{"formula": "AgRh on amorphous ZrO2 with 2 O/nm² between them", "xc": "ML-r2SCAN", "remark": "a learned potential made the glass; this method failed a lab check", "effective work function [eV]": 4.8}
{"formula": "Y2MoC2", "sg": "P42/mnm", "xc": "ML-r2SCAN", "shear modulus [GPa]": 88}
{"formula": "Sc4SiN", "sg": "C2/m", "case": "(31-2) surface", "xc": "ML-r2SCAN", "surface energy [J/m2]": 1.2}
{"formula": "KYMgCdSe2S2", "sg": "R3m", "xc": "ML-r²SCAN+rVV10", "bulk modulus [GPa]": 47}